Approximate values from a learned model for materials that may not exist (not simulated directly)

At the ML-r2SCAN meta-GGA level, BaPtAl4Ge2 in R-3m shows an average linear thermal expansivity at T = 300 K of 11 ppm/K.
At the ML-r²SCAN, quasi-harmonic to first order level, As2Nb2V3 in Pbcn shows an average linear CTE at 300 K (r2SCAN) of 8 ppm/K.
At the ML-r²SCAN, quasi-harmonic to first order level, Y2Ti3O9 in Pmc21 shows an average linear CTE at 300 K (r2SCAN) of 9 ppm/K.
According to ML-r²SCAN, quasi-harmonic to first order, V6SiAs3 in P21/m has an average linear CTE at 300 K (r2SCAN) of 10 ppm/K.
According to ML-r²SCAN, quasi-harmonic to first order, Cd2SiO4 (cadmium orthosilicate) in Pmn21 has an average linear CTE at 300 K (r2SCAN) of 4 ppm/K.
According to ML-r2SCAN meta-GGA, HfGe2 in P6222 has an average linear thermal expansivity at T = 300 K of 11 ppm/K.
At the ML-r2SCAN meta-GGA level, C9H5NO3 in Pbcn shows an average linear thermal expansivity at T = 300 K of 20 ppm/K.
According to ML-r2SCAN meta-GGA, Au7Ge3In2Sr2 in P-3m1 has an average linear thermal expansivity at T = 300 K of 20 ppm/K.
At the ML-r²SCAN, quasi-harmonic to first order level, La4ScAl3Ge6 in C2/m shows an average linear CTE at 300 K (r2SCAN) of 12 ppm/K.
At the ML-r²SCAN, quasi-harmonic to first order level, HfZn4Ge11CN20 in Pm shows an average linear CTE at 300 K (r2SCAN) of 3 ppm/K.
According to ML-r²SCAN, quasi-harmonic to first order, Fe2Ge2MnSr in R3m has an average linear CTE at 300 K (r2SCAN) of 13 ppm/K.
At the ML-r2SCAN meta-GGA level, BaIr2O5 in P21/c shows an average linear thermal expansivity at T = 300 K of 7 ppm/K.
According to ML-r²SCAN, quasi-harmonic to first order, HfTi3N4 in Pm-3m has an average linear CTE at 300 K (r2SCAN) of 8 ppm/K.
According to ML-r2SCAN meta-GGA, NbAs (niobium arsenide) in I41md has an average linear thermal expansivity at T = 300 K of 6 ppm/K.
At the ML-r²SCAN, quasi-harmonic to first order level, Al3Ni6Y3Zr8 in Pmmn shows an average linear CTE at 300 K (r2SCAN) of 9 ppm/K.
According to ML-r²SCAN, quasi-harmonic to first order, Ac2Dy2Hg3O12Zn3 in C2/m has an average linear CTE at 300 K (r2SCAN) of 6 ppm/K.
According to ML-r²SCAN, quasi-harmonic to first order, BaAm2MgO5 in I4/mcm has an average linear CTE at 300 K (r2SCAN) of 13 ppm/K.
According to ML-r²SCAN, quasi-harmonic to first order, N2Y in I4/mmm has an average linear CTE at 300 K (r2SCAN) of 13 ppm/K.
At the ML-r2SCAN meta-GGA level, Al2As2Ca in I4/mmm shows an average linear thermal expansivity at T = 300 K of 15 ppm/K.
At the ML-r²SCAN, quasi-harmonic to first order level, Bi2MgTiO6 (bismuth magnesium titanate) in R3 shows an average linear CTE at 300 K (r2SCAN) of 9 ppm/K.
At the ML-r2SCAN meta-GGA level, O6Pb3Y2 in I4/mmm shows an average linear thermal expansivity at T = 300 K of 8 ppm/K.
At the ML-r²SCAN, quasi-harmonic to first order level, NiSiF6 (nickel fluorosilicate) in Pa-3 shows an average linear CTE at 300 K (r2SCAN) of 17 ppm/K.
At the ML-r²SCAN, quasi-harmonic to first order level, AsNi3 in Pmmn shows an average linear CTE at 300 K (r2SCAN) of 14 ppm/K.
At the ML-r2SCAN meta-GGA level, BrILa2N4Pu2 in Pmn21 shows an average linear thermal expansivity at T = 300 K of 10 ppm/K.